interface between Ir(111) and Ta2Si(101) (CuAl2 structure)
functional: ML-r2SCAN+rVV10
remark: this method failed a lab check
W_ad (capped at 2γ_metal): 5.4 J/m²

CoMg3O4 in Pmn2_1, no. 31
functional: ML-r2SCAN+U
B/G: 2.66

Au7Pt20 in R-3, no. 148
functional: ML-r²SCAN
vibrational free energy at 200 K: -16.4 meV/atom

Fe3Ta2La in P4/mmm, no. 123
functional: ML-r²SCAN
atomic volume: 16.7 A^3/atom

GaSi2P in R3m
functional: ML-r²SCAN
largest thickness-shear coupling k²: 0.1 %

Rh3Ni3Ga4La2 in P4bm, no. 100
functional: ML-r²SCAN
ratio of absorption cross-section to particle volume for a small sphere suspended in water at wavelengths of 400 to 700 nm: 18.7 μm²/μm³

Y2SiO5 in P21/c
functional: ML-r2SCAN shifted to the HSE06 gap
predicted onset energy in excess of the band gap E_g: 0.183 eV

Fe3Zn4Co in Im-3m
functional: ML-r²SCAN
energy of cohesion: 3.07 eV/atom